Surrogate-model predictions

B occupying one Hf site next to a single Te atom replacing O in polar orthorhombic HfO2 was studied in surrogate HSE06 (remark: shallow levels aren't counted), where its CBM-referenced depth of ε(-1/-3) equals 0.55 eV.